Machine-learning estimates (not calculations).

- ZrSiTe/1L WSi2N4 contact: ML-r2SCAN+rVV10 unrelaxed work of separation 0.3 J/m²
- amorphous 69.3SiO2–26.8La2O3–3.9Y2O3 (mol%): ML-DFT-r2SCAN (remark: a learned potential made the glass) formation energy -3.3 eV/atom
- C2/m Sc2Si2O7(110) contacted by P-3m1 TiSe2(0001): ML-r2SCAN+rVV10 with HSE06 band edges (remark: this method failed a lab check) electron barrier 3.4 eV
- P42/nmc ZrO2(001)/F-43m InP(110): ML-r2SCAN+rVV10 with HSE06 band edges valence offset (film less substrate) -3.2 eV
- monoclinic TeSO4 (P21, No. 4), (001) surface plane: ML-r2SCAN+rVV10 ionization energy 7.8 eV
- Immm LiC(011)/Fd-3m Si(100), lattice match 2: ML-r2SCAN+rVV10 with HSE06 band edges valence offset (film less substrate) -3.1 eV
- rhombohedral Os2Bi3Pd12 (R-3m, No. 166): ML-DFT-r2SCAN shear modulus 40 GPa
- NbGe2/α-Ga2O3(0001) interface: ML-DFT-r2SCAN interface energy 1.2 J/m²
- tetragonal Zr4AuGa (I422, No. 97), (110) surface plane: ML-DFT-r2SCAN surface energy 1.8 J/m²
- ErPt2/diamond(111) interface: ML-DFT-r2SCAN interface energy 3.6 J/m²
- Li(110) on top of TiSi(110) (FeB structure): ML-r2SCAN+rVV10 (remark: this method failed a lab check) work of separation 1.8 J/m²
- monoclinic NXeF7 (P21/c, No. 14): ML-r2SCAN+rVV10 electron effective mass 4 electron masses
- triclinic CrYF6 (P-1, No. 2): ML-DFT-r2SCAN hole mass 23 m_e
- orthorhombic AlVMn (Amm2, No. 38): ML-DFT-r2SCAN plasma frequency 1.9 eV
- amorphous Sr0.8Ba0.2O1.4 on 4H-SiC: ML-r2SCAN with hybrid band edges (remark: a learned potential made the glass; this method failed a lab check) electron barrier -0.6 eV
- amorphous 39SnO2–32ZnO–17SiO2–12WO3 (mol%): ML-r2SCAN+rVV10 (remark: a learned potential made the glass) formation energy -2.0 eV/atom
- Ba0.5Pb0.5Sn0.75Ti0.25O3/YGaO3 on LaScO3(001): an ML model of a dielectric-dependent hybrid + SOC (remark: this method failed a lab check) electron barrier from the first layer into the second 1.1 eV
- Ti5WO13 (P-1): ML-DFT-HSE06 static dielectric constant 106
- orthorhombic La3Ni2Ge3 (Cmcm, No. 63): ML-DFT-r2SCAN formation energy -0.8 eV per atom
- Ni7Ga (Fm-3m): ML-DFT-r2SCAN estimated band gap 0.0 eV
- monoclinic LaZr4CuNi2Ru2 (Cm, No. 8): ML-DFT-r2SCAN bulk modulus 120 GPa
- a-Nb2Ti2O9/Si insulator-semiconductor interface: ML-r2SCAN with hybrid band edges (remark: a learned potential made the glass; this method failed a lab check) electron barrier 0.2 eV
- a-Ba0.5Nb0.5O1.27N0.32/Si insulator-semiconductor interface: ML-r2SCAN with hybrid band edges (remark: a learned potential made the glass; this method failed a lab check) electron barrier 1.0 eV
- amorphous Ti48Zr40B12: ML-DFT-r2SCAN (remark: a learned potential made the glass) formation energy 0.0 eV/atom